Predictions of a model fitted to DFT (not calculations).

orthorhombic intermetallic MgAgIn<sub>2</sub> [#63]
functional: ML-r2SCAN
permittivity at 633 nm (ε1): -21

cubic intermetallic ScPtCuSn [#216]
functional: ML-r2SCAN
permittivity at 633 nm (ε1): -5

monoclinic intermetallic Ag<sub>2</sub>Pt<sub>3</sub>Mg<sub>7</sub> [#10]
functional: ML-r2SCAN
permittivity at 633 nm (ε1): -14

tetragonal intermetallic ZrPd<sub>4</sub>Ga<sub>3</sub> [#123]
functional: ML-r2SCAN
permittivity at 633 nm (ε1): -1

rhombohedral Sn<sub>9</sub>Ge<sub>3</sub>Ir<sub>4</sub>Pd<sub>17</sub> [#160]
functional: ML-r2SCAN
permittivity at 633 nm (ε1): -3

trigonal intermetallic V<sub>14</sub>Co<sub>21</sub>Cu<sub>2</sub>Sn<sub>3</sub> [#143]
functional: ML-r2SCAN
permittivity at 633 nm (ε1): 11

tetragonal Nb<sub>4</sub>RhSi (niobium rhodium silicide) [#97]
functional: ML-r2SCAN
permittivity at 633 nm (ε1): -2

tetragonal intermetallic Y<sub>2</sub>MnPd<sub>9</sub> [#123]
functional: ML-r2SCAN
permittivity at 633 nm (ε1): 11

Zr2Ti3Ge3C3 [P3121]
functional: ML-r2SCAN
permittivity at 633 nm (ε1): 5

Ag6Nb5 [C2/m]
functional: ML-r2SCAN
permittivity at 633 nm (ε1): -7

monoclinic Y<sub>6</sub>BiSi<sub>3</sub>P<sub>2</sub> [#12]
functional: ML-r²SCAN+rVV10
permittivity at 633 nm (ε1): 6

tetragonal CoBi<sub>4</sub>Ir<sub>2</sub>PdAu<sub>5</sub> [#79]
functional: ML-r2SCAN
permittivity at 633 nm (ε1): -8

Pd7SnAs2Te2 [I4/mmm]
functional: ML-r2SCAN
permittivity at 633 nm (ε1): -14

tetragonal YPtC<sub>4</sub> (yttrium platinum carbide) [#139]
functional: ML-r2SCAN
permittivity at 633 nm (ε1): -3

Be6AlFeH6Pd10 [P-6m2]
functional: ML-r2SCAN
permittivity at 633 nm (ε1): -4

tetragonal intermetallic Y<sub>2</sub>MgAu [#123]
functional: ML-r2SCAN
permittivity at 633 nm (ε1): -3

orthorhombic intermetallic YAg<sub>5</sub>Ni<sub>6</sub> [#65]
functional: ML-r2SCAN
permittivity at 633 nm (ε1): -6

CaGa3In14Pt2Sr [I4/mmm]
functional: ML-r2SCAN
permittivity at 633 nm (ε1): -21

hexagonal Zr<sub>3</sub>ScSb<sub>5</sub> (zirconium scandium antimonide) [#193]
functional: ML-r²SCAN+rVV10
permittivity at 633 nm (ε1): 5

rhombohedral intermetallic PdCu<sub>2</sub>Sn<sub>4</sub> [#166]
functional: ML-r2SCAN
permittivity at 633 nm (ε1): -17

RbSb2 [Fd-3m]
functional: ML-r²SCAN+rVV10
permittivity at 633 nm (ε1): -13

YbCo3Cs [Pm-3m]
functional: ML-r2SCAN
permittivity at 633 nm (ε1): 1

Sr2Pt4ZnAl3 [P-4m2]
functional: ML-r2SCAN
permittivity at 633 nm (ε1): -10

hexagonal intermetallic TbMn<sub>2</sub> [#194]
functional: ML-r2SCAN
permittivity at 633 nm (ε1): -2

hexagonal intermetallic MgNi<sub>2</sub>Ti<sub>3</sub> [#191]
functional: ML-r2SCAN
permittivity at 633 nm (ε1): 2

cubic Fe<sub>12</sub>NiGe<sub>3</sub> (iron nickel germanide) [#221]
functional: ML-r2SCAN
permittivity at 633 nm (ε1): -5

Tb2Ga3B6 [Cmmm]
functional: ML-r2SCAN
permittivity at 633 nm (ε1): 1

orthorhombic intermetallic BaMg<sub>12</sub>Au<sub>4</sub> [#51]
functional: ML-r2SCAN
permittivity at 633 nm (ε1): -16

orthorhombic intermetallic La<sub>2</sub>Ru<sub>2</sub>Zn [#64]
functional: ML-r2SCAN
permittivity at 633 nm (ε1): 3

orthorhombic intermetallic La<sub>3</sub>RuZn<sub>2</sub> [#65]
functional: ML-r2SCAN
permittivity at 633 nm (ε1): -1

tetragonal Ra<sub>3</sub>Mo<sub>2</sub>O<sub>7</sub> (radium molybdenum oxide) [#139]
functional: ML-r2SCAN
permittivity at 633 nm (ε1): 1

rhombohedral intermetallic Co<sub>3</sub>ZnGa<sub>3</sub>Al [#146]
functional: ML-r2SCAN
permittivity at 633 nm (ε1): 7